Rough figures, taken from calculations and perturbed at random

{"compound": "molybdenite (MoS2)", "space_group": "P6_3/mmc", "system": "Cl_S-N_S complex", "method": "approximate HSE", "E_b (Fermi level at the conduction band minimum, energy cost of separating the pair) [eV]": 0.33}
{"compound": "ordered Hf0.5Zr0.5O2", "space_group": "Pc", "system": "Ga_Hf-W_Hf complex, alloy in an ordered configuration", "method": "approximate HSE", "remark": "some electrons of Ga_Hf–W_Hf(-7) may be the host's own; Ga_Hf–W_Hf(-7) may not be converged; the host may rearrange around Ga_Hf–W_Hf(-7); some electrons of Ga_Hf(-3) may be the host's own; the host may rearrange around Ga_Hf(-3); some electrons of W_Hf(-4) may be the host's own; a level of Ga_Hf–W_Hf may be missing", "E_b (Ga_Hf′′′ + W_Hf′′′′ ⇌ (Ga_Hf–W_Hf)′′′′′′′, energy cost of separating the pair) [eV]": -0.91}
{"compound": "ordered zinc-blende In0.5Ga0.5As", "system": "B_i diffusion, q=+1", "method": "approximate r²SCAN", "migration barrier in the (0 0 1) plane [eV]": 1.1}
{"compound": "monoclinic HfO2", "system": "La_Hf-Ta_Hf complex", "method": "approximate HSE", "E_b (neutral pair from neutral constituents, energy cost of separating the pair) [eV]": 3.76}
{"compound": "alpha-Al2O3", "space_group": "R-3c", "system": "La_Al-Y_Al complex", "method": "approximate HSE", "E_b (La_Al^{•} + Y_Al^{×} ⇌ (La_Al–Y_Al)^{•}, energy cost of separating the pair) [eV]": 0.59}
{"compound": "hexagonal La2O3", "space_group": "P-3m1", "system": "Si on La's site next to a vacancy of La", "method": "approximate HSE", "remark": "Si_La–v_La can rearrange into a lower defect", "E_b (Si_La^{•} + v_La′′′ ⇌ (Si_La–v_La)′′, energy cost of separating the pair) [eV]": 0.41}
{"compound": "cubic BAs", "space_group": "F-43m", "system": "Si on B's site next to a vacancy of B", "method": "approximate HSE", "E_b (Si_B^{•} + v_B′′ ⇌ (Si_B–v_B)′, energy cost of separating the pair) [eV]": 1.07}
{"compound": "anatase TiO2", "system": "F_i diffusion, q=-1", "method": "approximate r²SCAN", "three-dimensional migration energy [eV]": 0.2}
{"compound": "zircon-type HfSiO4", "system": "H_i diffusion, q=-1", "method": "approximate r²SCAN", "three-dimensional migration energy [eV]": 0.35}
{"compound": "GaP", "space_group": "F-43m", "system": "Mn migration by the interstitial mechanism, zinc-blende, charge 0, unpaired electrons: 3", "method": "approximate HSE", "three-dimensional migration energy [eV]": 0.58}
{"compound": "quartz (SiO2)", "space_group": "P3_221", "system": "C_O-S_O complex", "method": "approximate HSE", "remark": "C_O–S_O(-2) has rearranged away from the named sites", "E_b (Fermi level at the conduction band minimum, energy cost of separating the pair) [eV]": 1.48}
{"compound": "wurtzite AlN", "system": "S_N-Si_Al complex", "method": "approximate HSE", "remark": "at or just beyond a band edge in HSE06", "E(0/−2) - E_VBM [eV]": 6.3}
{"compound": "rutile GeO2", "system": "Sn_i diffusion, q=+2", "method": "approximate r²SCAN", "remark": "r2SCAN's barrier changed by -0.31 eV from the smaller supercell to the larger, so it may not be converged in the cell's size; In r2SCAN, at the highest saddle, a mostly filled level lies 0.25 eV above the host's conduction edge, so with that method's gap the defect may not hold this charge there", "migration barrier in the (0 0 1) plane [eV]": 2.85}
{"compound": "BN", "space_group": "F-43m", "system": "v_N-H_i complex", "method": "approximate HSE", "remark": "v_N–H_i can rearrange into a lower defect; v_N can rearrange into a lower defect", "E_b (v_N^{•} + H_i′ ⇌ (v_N–H_i)^{×}, energy cost of separating the pair) [eV]": 4.58}
{"compound": "diamond cubic Si", "system": "Sb_Si-Se_Si complex", "method": "approximate HSE", "E_b (Sb_Si^{•} + Se_Si^{•} ⇌ (Sb_Si–Se_Si)^{••}, energy cost of separating the pair) [eV]": -0.69}
{"compound": "bixbyite In2O3", "system": "Si_In-Zn_In complex", "method": "approximate HSE", "remark": "the host may rearrange around Si_In–Zn_In(+2)", "E_CBM - E(+2/+1) [eV]": 2.25}
{"compound": "alpha-SnO", "space_group": "P4/nmm", "system": "F_O-In_Sn complex", "method": "approximate HSE", "E_b (F_O^{•} + In_Sn′ ⇌ (F_O–In_Sn)^{×}, energy cost of separating the pair) [eV]": 0.41}
{"compound": "zinc-blende ZnSe", "space_group": "F-43m", "system": "In_Zn-v_Se complex", "method": "approximate HSE", "E_b (In_Zn^{•} + v_Se^{×} ⇌ (In_Zn–v_Se)^{•}, energy cost of separating the pair) [eV]": 1.14}
{"compound": "diamond-cubic C", "system": "Mg_i diffusion, q=+2", "method": "approximate HSE", "three-dimensional migration energy [eV]": 1.98}
{"compound": "cubic GaSb", "system": "Te_Sb-v_Ga complex", "method": "approximate HSE", "E(0/−1) - E_VBM [eV]": -0.1}
{"compound": "monoclinic ZrO2", "system": "Ga_Zr-v_O complex", "method": "approximate HSE", "E(+2/+1) - E_VBM [eV]": 0.41}
{"compound": "zinc-blende GaAs", "space_group": "F-43m", "system": "Be_Ga-Cu_Ga complex", "method": "approximate HSE", "E_b (Be_Ga′ + Cu_Ga^{×} + h⁺ ⇌ (Be_Ga–Cu_Ga)^{×}, energy cost of separating the pair) [eV]": 0.28}
{"compound": "bulk 2H-WSe2", "system": "N_i diffusion, q=0, unpaired electrons: 1", "method": "approximate HSE", "migration barrier in the (0 0 1) plane [eV]": 2.82}
{"compound": "wurtzite GaN", "space_group": "P63mc", "system": "F on N's site next to F on N's site", "method": "approximate HSE", "E(+4/+2) - E_VBM [eV]": 1.41}
{"compound": "zinc-blende InP", "system": "Si_In-Si_In complex", "method": "approximate HSE", "E_b (neutral pair from neutral constituents, energy cost of separating the pair) [eV]": -0.69}
{"compound": "3C-SiC", "system": "silicon-vacancy-assisted migration of silicon-site arsenic, q=0, unpaired electrons: 1", "method": "approximate r²SCAN", "three-dimensional migration energy [eV]": 3.69}
{"compound": "beta-Ga2O3", "space_group": "C2/m", "system": "S on O's site next to interstitial Ga", "method": "approximate HSE", "remark": "S_O–Ga_i(+7) may not be converged; S_O(+4) may not be converged; the host may rearrange around S_O(+4)", "E_b (S_O^{••••} + Ga_i^{•••} ⇌ (S_O–Ga_i)^{•••••••}, energy cost of separating the pair) [eV]": -2.21}
{"compound": "zinc-blende CdTe", "system": "Ni_i diffusion, q=0", "method": "approximate r²SCAN", "remark": "The lowest form's or the saddle's largest moves, in the smaller cell and then in HSE06, add up to over 0.8 Å, so HSE06's value is less sure", "three-dimensional migration energy [eV]": 0.1}
{"compound": "rhombohedral LiTaO3", "system": "Br_i diffusion, q=-1", "method": "approximate r²SCAN", "remark": "In r2SCAN another form that isn't compact lies up to 0.5 eV below the one that the barrier counts from; The lowest form's or the saddle's largest moves, in the smaller cell and then in HSE06, add up to over 0.8 Å, so HSE06's value is less sure", "three-dimensional migration energy [eV]": 0.98}
{"compound": "Ge-I", "system": "As_Ge-C_Ge complex", "method": "approximate HSE", "E_b (As_Ge^{•} + C_Ge^{×} + e⁻ ⇌ (As_Ge–C_Ge)^{×}, energy cost of separating the pair) [eV]": -0.2}
{"compound": "bcc W", "system": "tungsten-vacancy-assisted migration of tungsten-site ruthenium", "method": "approximate r²SCAN", "three-dimensional migration energy [eV]": 2.25}
{"compound": "Si2N2O", "space_group": "Cmc21", "system": "vacancy of N next to a vacancy of Si", "method": "approximate HSE", "remark": "v_N–v_Si can rearrange into a lower defect; v_N can rearrange into a lower defect; a lower state of v_Si(+1) may be missing; v_Si can rearrange into a lower defect", "E_b (v_N^{•} + v_Si^{•} ⇌ (v_N–v_Si)^{••}, energy cost of separating the pair) [eV]": 1.56}